{"compound": "nickel antimonide (Ni3Sb4)", "space_group": "C2/m, #12", "system": "(001) surface plane", "method": "ML-r2SCAN meta-GGA", "direction-averaged surface stress (tensile positive) [N/m]": 0.86}
{"compound": "Y2Rh3Au", "space_group": "P63/mmc", "method": "ML-r2SCAN meta-GGA", "minimum reflectance of the dip [%]": 56.3}
{"compound": "P2S3O11", "space_group": "P21/c", "method": "ML-r2SCAN + spin-orbit coupling", "SOC-induced conduction-band spin splitting [meV]": 0.0}
{"compound": "BaLiRhO6", "space_group": "P312", "method": "ML-r2SCAN meta-GGA", "ab-plane effective electron mass [m_0]": 5.0}
{"compound": "barium mercury fluoride (BaHg4F12)", "space_group": "I4/mmm, #139", "method": "ML-r2SCAN meta-GGA", "DOS at the Fermi level [per eV per atom]": 0.274}
{"compound": "Cu3Hg3Rb4S2Te3Tl3", "space_group": "F-43m, #216", "method": "ML-r2SCAN meta-GGA", "n": 3.17}
{"compound": "Hf-Ni-Ga compound Hf2NiGa8", "space_group": "P4/mmm, #123", "method": "ML-r2SCAN meta-GGA", "plasmonic quality factor −ε_1/ε_2 at 633 nm": 0.18}
{"compound": "B5CSi", "space_group": "C2/m, #12", "method": "ML-r2SCAN meta-GGA", "conduction-band effective mass along c [m_0]": 0.54}
{"compound": "lithium calcium technetium hydride (LiCa2TcH6)", "space_group": "Fm-3m, #225", "method": "ML-r2SCAN shifted to the HSE06 gap", "absorption coefficient at 589 nm from direct transitions [per μm]": 0.0}
{"compound": "Pd(111) on N-ended Ta2N(0001) (ε-Fe2N structure)", "method": "ML-r2SCAN+rVV10", "remark": "this method failed a lab check", "contact angle [deg]": 73}
{"compound": "VFe2Ag7", "space_group": "C2/m", "method": "ML-r2SCAN meta-GGA", "magnitude of the spin polarization at the Fermi level [%]": 1.1}
{"compound": "Eu3Rh4Ti12", "space_group": "P63/mmc", "method": "ML-r2SCAN meta-GGA", "imaginary part of the interband dielectric function at 1.25 eV": 32.9}
{"compound": "yttrium nickel telluride (Y2NiTe)", "space_group": "Cmcm, #63", "method": "ML-r2SCAN+rVV10", "energy of the lowest plasmon mode [eV]": 14.7}
{"compound": "holmium platinum tantalum sulfide (Ho6Pt2Ta3S)", "space_group": "C2/m, #12", "method": "ML-r2SCAN+rVV10", "remark": "4f levels left out", "predicted fundamental gap including spin–orbit effects [eV]": 0.00}
{"compound": "AgGa2Li3Y6Zn3", "space_group": "P-31m, #162", "method": "ML-r2SCAN meta-GGA", "luminous transmittance of a 10 nm thick film [%]": 28.2}
{"compound": "FeGe2Te", "space_group": "P-3m1, #164", "method": "ML-r2SCAN meta-GGA", "min(E_non-FM) − E_FM [meV per magnetic atom]": -34}
{"compound": "Pd4Ag7Au", "space_group": "P1", "method": "ML-r2SCAN meta-GGA", "imaginary part of the interband dielectric function at 3 eV": 8.7}
{"compound": "MgMoO4", "space_group": "C2/c", "method": "ML-r2SCAN+rVV10", "band gap pressure coefficient [meV/GPa]": -40}
{"compound": "nickel manganese zirconium oxide (NiMnZr2O6)", "space_group": "P2_1/c, #14", "method": "ML-r2SCAN+U shifted to the HSE06 gap", "refractive index extrapolated to infinite wavelength": 2.13}
{"compound": "copper rhenium telluride (CuRe3Te7)", "space_group": "R-3, #148", "method": "ML-r2SCAN+U and HSE06", "normal-incidence reflectance below the band gap": 0.358}
{"compound": "Ba-Sr-La compound Ba9Sr4La2", "space_group": "P-3m1, #164", "method": "ML-r2SCAN meta-GGA", "transverse wave speed c_T [km s⁻¹]": 1.32}
{"compound": "B2Ga2Mg4Si", "space_group": "P-6m2, #187", "method": "ML-r2SCAN meta-GGA", "Young modulus [GPa]": 105}
{"compound": "As2SeSr4", "space_group": "I-42d, #122", "method": "ML-r2SCAN+rVV10", "energy separation between the two highest valence bands [eV]": 0.000}
{"compound": "Sc-Sn-Ti compound Sc9Sn2Ti", "space_group": "P4/mmm, #123", "method": "ML-r2SCAN meta-GGA", "resistivity scaling figure of merit ρλ for the best axis [×10⁻¹⁶ Ω m²]": 27.3}